compound & symmetry & method & size of hydrostatic d [pC/N] \\
\hline
Na3GeBr7 & Cm & ML-r²SCAN & 4.69 \\
ordered MgGeAs0.5P1.5 & #5 & ML-r²SCAN & 0.22 \\
cobalt(II) sulfide & #186 & ML-r2SCAN+U and HSE06 & 0.43 \\
ordered BaCdTe0.5Se1.5 & #5 & ML-r2SCAN+rVV10 and r2SCAN & 1.77 \\
Ag2BaCl8 & #97 & ML-r²SCAN & 0.03 \\
BiTiF7 & P21 & ML-r²SCAN & 7.68 \\
PtS3Sc2Se & #1 & ML-r2SCAN and HSE06 & 3.06 \\
SrMgMnF6 & P-6c2 & ML-r2SCAN+U and HSE06 & 0.08 \\
copper antimony ditelluride & #156 & ML-r²SCAN & 10.31 \\
Au3SbS3 & R3c & ML-r²SCAN & 14.48 \\
AsH4Be2(BO3)F2 & R3 & ML-r2SCAN+rVV10 and r2SCAN & 7.34 \\
Fe3MoO6 & R3 & ML-PBEsol+U & 0.85 \\
MnCd2O3 & P63mc & ML-r2SCAN+U and HSE06 & 1.91 \\
BiMg2SbO6 & R3 & ML-r²SCAN & 2.62 \\
Al4CdP4S & #160 & ML-r²SCAN & 0.18 \\
ordered Bi2Te1.5S1.5 & #6 & ML-r2SCAN+rVV10 and r2SCAN & 7.96 \\
Cs3Cr2AsSe3S3 & P213 & ML-r²SCAN & 0.27 \\
CsCuKSe6Y3 & #161 & ML-r²SCAN & 0.62 \\
CaO4Tl2 & #91 & ML-r²SCAN & 0.07 \\
BaOTeZn & #186 & ML-r²SCAN & 1.95 \\
zinc silicate & #91 & ML-r²SCAN & 0.00 \\
Y3ReO7 & C2221 & ML-r2SCAN and HSE06 & 0.00 \\
CaZn4O5 & P3m1 & ML-r²SCAN & 1.43 \\
Al2InSb3 & #9 & ML-r2SCAN+rVV10 and r2SCAN & 0.14 \\